Estimated by a model fitted to DFT

Ir₃Ge₇(100)/YNiSb(100) stack / ML-predicted r²SCAN+rVV10 (remark: this method failed a lab check: work of separation) / separation work 2.18 J m⁻²
TbZn(100)/ScPt(110) stack / ML-predicted r²SCAN+rVV10 / separation work 2.65 J m⁻²
Na₃Sb(101̄0)/YAlO₃(110) stack / ML-predicted r²SCAN+rVV10 / separation work 1.06 J m⁻²
ZrRh₃(110)/HfRu(111) stack / ML-predicted r²SCAN+rVV10 / separation work 5.09 J m⁻²
RuB₂(110)/Si(100) stack / ML-predicted r²SCAN+rVV10 (remark: this method failed a lab check: work of separation) / separation work 2.37 J m⁻²
HfH₂(112)/NaF(100) stack / ML-predicted r²SCAN+rVV10 (remark: this method failed a lab check: work of separation) / separation work 1.13 J m⁻²
P63/mmc AuSn(10-11) on Pm-3m AuZn(111) / ML-predicted r²SCAN+rVV10 / separation work 1.8 J m⁻²
V₃S(110)/ScF₃(110) stack / ML-predicted r²SCAN+rVV10 (remark: this method failed a lab check: work of separation) / separation work 0.82 J m⁻²
Hf₅Ge₃(101̄0)/CoPt(100) stack / ML-predicted r²SCAN+rVV10 / separation work 4.74 J m⁻²
C2/m NbTe2(10-1) on I41/a CaWO4(001) / ML-predicted r²SCAN+rVV10 (remark: this method failed a lab check: work of separation) / separation work 0.28 J m⁻²
Ta₂Ni(110)/YTaO₄(010) stack / ML-predicted r²SCAN+rVV10 (remark: this method failed a lab check: work of separation) / separation work 2.17 J m⁻²
Ti₂AlN(0001)/hexagonal ZnS(0001)A stack / ML-predicted r²SCAN+rVV10 (remark: this method failed a lab check: work of separation) / separation work 2.21 J m⁻²
Mg(0001)/CuAl2-type Ni₂B(101) interface / ML-predicted r²SCAN+rVV10 (remark: this method has passed no lab check, and failed one on pairs that react) / ideal work of separation (W_sep) 2.95 J m⁻²
ZnO₂H₂(001)/Ba₂HfS₄(001) stack / ML-predicted r²SCAN+rVV10 / separation work 1.27 J m⁻²
Pm-3m NiAl(110) on I-42d CuAlSe2(103) / ML-predicted r²SCAN+rVV10 (remark: this method failed a lab check: work of separation) / separation work 1.21 J m⁻²
Ba₃Nb₂O₈(0001)/CaF₂(111) stack / ML-predicted r²SCAN+rVV10 / separation work 0.31 J m⁻²